Task: estimate the ML-HSE06 hybrid DFT result for an arsenic vacancy defect (Vac(As)) in HgAlSi5As3 (P1) (remark: further charges may be stable).
Answer: charge-state transition level (0/−) referenced to the VBM 0.56 eV

Q: What does ML-r2SCAN+rVV10 give for C7H7Cl5Cd (P-1)?
A: The m_h* is 6.1 m_0.

Q: What does ML-r2SCAN+rVV10 with HSE06 band edges give for N on Se's site in Pa2Bi5P3Se15S5 (P-1) (in the growth that favours it most) (remark: further charges may be stable)?
A: The formation energy with the Fermi level at midgap is 1.95 eV.

Q: What does ML-r2SCAN meta-GGA give for Ca3AlGe3AsS7 (P-1)?
A: The predicted band-gap energy is 1.49 eV.

Q: What does ML-HSE06 hybrid DFT give for Bi3TiO7 (P21)?
A: The electronic dielectric constant is 6.37.

Task: estimate the ML-r2SCAN+rVV10 with HSE06 band edges result for C on As's site in Al4Sb3As (P-43m) (in the growth that favours it most) (remark: further charges may be stable).
Answer: formation energy with the Fermi level at midgap 1.34 eV

Q: What does ML-r2SCAN meta-GGA give for a (1 1 0)-oriented surface of Ni2MoBe (P4/mmm)?
A: The surface energy is 2.74 J/m².

Task: estimate the ML-HSE06 hybrid DFT result for Na3YBi2S6 (C2/m).
Answer: ΔH_f -1.22 eV atom⁻¹

Q: What does ML-r2SCAN+rVV10 with HSE06 band edges give for substitutional silicon on the phosphorus site (Si(P)) in BaMg2P2 (P-3m1) (in the growth that favours it most) (remark: further charges may be stable)?
A: The formation energy with the Fermi level at midgap is 1.32 eV.

Task: estimate the ML-r2SCAN meta-GGA result for Sr5Pd (Pmma).
Answer: bulk modulus K 15.1 GPa

Task: estimate the ML-HSE06 + SOC result for CdTe/Hg0.375Cd0.625S0.3125Te0.6875 on MgTe(001) (remark: this method failed a lab check).
Answer: VBO (CdTe − Hg0.375Cd0.625S0.3125Te0.6875) -0.02 eV

Task: estimate the ML-r2SCAN+rVV10 with HSE06 band edges result for monolayer PdSe2 on Pb(100) (remark: this method failed a lab check).
Answer: barrier height Φ_Bn 0.68 eV